Estimates, from a fitted model

Columns: ML-estimated heat of formation [eV/atom]; ML-estimated average atomic volume [Å³]
ThSnO4: -3.08, 13.71
Au5Th: -0.41, 19.56
Cs2ThI6 [Fm-3m]: -1.65, 47.0
U2GeSe10H4: -0.62, 23.5
In5U3: -0.23, 25.0
U3Ge: -0.25, 21.1
LuPuClO3: -3.44, 15.95
Y2.89Th0.11Fe5O12: -2.60, 11.91
PaH3I8: -0.62, 35.4
U1.47Ti1.53O6: -3.53, 12.48
PaPr3SO6: -3.66, 16.32
Th2Ta [Fd-3m]: -0.02, 27.5
ThLuIn5 [P4/mmm]: -0.46, 25.4
Fe6PuRb2Na: 0.15, 22.8
PaO13: -0.65, 15.38
Pu2TiCl8: -2.27, 24.7
UHf2O6: -3.76, 12.73
Y2.9Th0.1Fe5O12 [Ia-3d]: -2.60, 11.90
Th2Ge5: -0.59, 21.7
Ir7Th2: -0.66, 17.89
OPo: -0.71, 19.02